Surrogate-model predictions for materials that may not exist (not simulated directly).

[ML-HSE06 + SOC] InP/In0.5Al0.5As0.9375Sb0.0625 on InP(001) (remark: this method failed a lab check): conduction-band offset (In0.5Al0.5As0.9375Sb0.0625 minus InP) = 0.19 eV
[ML-HSE06 + SOC] interface of AlxGa1−xN (x = 0.625) with In0.25Al0.125Ga0.625N, pseudomorphic on GaN(0001) (remark: this method failed a lab check): conduction-band offset (In0.25Al0.125Ga0.625N minus Al0.625Ga0.375N) = -1.25 eV
[ML-HSE06 + SOC] interface of InxAl1−xAs (x = 0.8125) with Si1−xGex (x = 0.875), pseudomorphic on In0.6875Ga0.3125As(001) (remark: this method failed a lab check): conduction-band offset (Si0.125Ge0.875 minus In0.8125Al0.1875As) = 0.02 eV
[ML-HSE06 + SOC] interface of AlxGa1−xSb (x = 0.875) with InAs0.125P0.5625Sb0.3125, pseudomorphic on Al0.0625Ga0.9375Sb(001) (remark: this method failed a lab check): conduction-band offset (InAs0.125P0.5625Sb0.3125 minus Al0.875Ga0.125Sb) = -1.05 eV
[ML-HSE06 + SOC] interface of GaAs1−xSbx (x = 0.6875) with In0.125Al0.5625Ga0.3125As0.375Sb0.625, pseudomorphic on InP(110) (remark: this method failed a lab check): conduction-band offset (In0.125Al0.5625Ga0.3125As0.375Sb0.625 minus GaAs0.3125Sb0.6875) = 0.26 eV
[ML-HSE06 + SOC] interface of InxGa1−xAs (x = 0.6875) with Al0.625Ga0.375P0.0625Sb0.9375, pseudomorphic on InAs0.9375P0.0625(001) (remark: this method failed a lab check): conduction-band offset (Al0.625Ga0.375P0.0625Sb0.9375 minus In0.6875Ga0.3125As) = 1.32 eV
[ML-HSE06 + SOC] interface of CdTe with Hg0.4375Cd0.5Mg0.0625Te, pseudomorphic on CdTe(001) (remark: this method failed a lab check): conduction-band offset (Hg0.4375Cd0.5Mg0.0625Te minus CdTe) = -0.48 eV
[ML-HSE06 + SOC] interface of AlP with GaAs1−xPx (x = 0.8125), pseudomorphic on GaAs0.25P0.75(001) (remark: this method failed a lab check): conduction-band offset (GaAs0.1875P0.8125 minus AlP) = 0.61 eV
[ML-HSE06 + SOC] interface of InxAl1−xP (x = 0.3125) with In0.5625Ga0.4375As0.8125Sb0.1875, pseudomorphic on GaAs(110) (remark: this method failed a lab check): conduction-band offset (In0.5625Ga0.4375As0.8125Sb0.1875 minus In0.3125Al0.6875P) = -0.39 eV
[ML-HSE06 + SOC] interface of InxGa1−xSb (x = 0.125) with InxGa1−xSb (x = 0.75), pseudomorphic on GaP0.1875Sb0.8125(001) (remark: this method failed a lab check): conduction-band offset (In0.75Ga0.25Sb minus In0.125Ga0.875Sb) = -0.19 eV
[ML-HSE06 + SOC] interface of Si1−xGex (x = 0.46875) with Si1−xGex (x = 0.3125), pseudomorphic on Si0.25Ge0.75(110) (remark: this method failed a lab check): conduction-band offset (Si0.6875Ge0.3125 minus Si0.53125Ge0.46875) = -0.11 eV
[ML-HSE06 + SOC] Al0.6875Ga0.3125As/AlP on InP(001) (remark: this method failed a lab check): conduction-band offset (AlP minus Al0.6875Ga0.3125As) = -0.46 eV
[ML-HSE06 + SOC] interface of ZnxCd1−xTe (x = 0.25) with InSb, pseudomorphic on CdTe(001) (remark: this method failed a lab check): conduction-band offset (InSb minus Zn0.25Cd0.75Te) = -0.52 eV
[ML-HSE06 + SOC] interface of GaAs1−xPx (x = 0.875) with AlP, pseudomorphic on AlAs0.125P0.875(001) (remark: this method failed a lab check): conduction-band offset (AlP minus GaAs0.125P0.875) = -0.57 eV
[ML-HSE06 + SOC] interface of MgS1−xSex (x = 0.125) with Hg0.4375Zn0.5625S0.4375Se0.5625, pseudomorphic on GaAs(001) (remark: this method failed a lab check): conduction-band offset (Hg0.4375Zn0.5625S0.4375Se0.5625 minus MgS0.875Se0.125) = -1.54 eV
[ML-HSE06 + SOC] interface of Ge with AlAs1−xPx (x = 0.125), pseudomorphic on In0.25Ga0.75As(001) (remark: this method failed a lab check): conduction-band offset (AlAs0.875P0.125 minus Ge) = 0.09 eV
[ML-HSE06 + SOC] interface of InxGa1−xAs (x = 0.625) with InxAl1−xP (x = 0.625), pseudomorphic on In0.125Al0.0625Ga0.8125As(001) (remark: this method failed a lab check): conduction-band offset (In0.625Al0.375P minus In0.625Ga0.375As) = 0.83 eV
[ML-HSE06 + SOC] interface of AlxGa1−xSb (x = 0.0625) with AlSb, pseudomorphic on In0.375Al0.625Sb(001) (remark: this method failed a lab check): conduction-band offset (AlSb minus Al0.0625Ga0.9375Sb) = 0.60 eV
[ML-HSE06 + SOC] interface of ZnSe with InxAl1−xP (x = 0.75), pseudomorphic on InP(001) (remark: this method failed a lab check): conduction-band offset (In0.75Al0.25P minus ZnSe) = 0.06 eV
[ML-HSE06 + SOC] interface of AlAs1−xSbx (x = 0.1875) with AlAs1−xSbx (x = 0.5), pseudomorphic on In0.3Ga0.7As(110) (remark: this method failed a lab check): conduction-band offset (AlAs0.5Sb0.5 minus AlAs0.8125Sb0.1875) = -0.05 eV
[ML-HSE06 + SOC] GaAs0.8125Sb0.1875/Al0.8125Ga0.1875As0.4375Sb0.5625 on GaSb(001) (remark: this method failed a lab check): conduction-band offset (Al0.8125Ga0.1875As0.4375Sb0.5625 minus GaAs0.8125Sb0.1875) = 0.90 eV
[ML-HSE06 + SOC] interface of InxAl1−xAs (x = 0.75) with In0.25Al0.75As0.25Sb0.75, pseudomorphic on In0.75Al0.25As(001) (remark: this method failed a lab check): conduction-band offset (In0.25Al0.75As0.25Sb0.75 minus In0.75Al0.25As) = 0.93 eV
[ML-HSE06 + SOC] interface of AlAs1−xSbx (x = 0.625) with In0.4375Al0.5625As0.1875P0.8125, pseudomorphic on In0.25Al0.75As(001) (remark: this method failed a lab check): conduction-band offset (In0.4375Al0.5625As0.1875P0.8125 minus AlAs0.375Sb0.625) = -0.12 eV
[ML-HSE06 + SOC] interface of AlxGa1−xAs (x = 0.1875) with AlxGa1−xAs (x = 0.125), pseudomorphic on Al0.625Ga0.375P(001) (remark: this method failed a lab check): conduction-band offset (Al0.125Ga0.875As minus Al0.1875Ga0.8125As) = -0.02 eV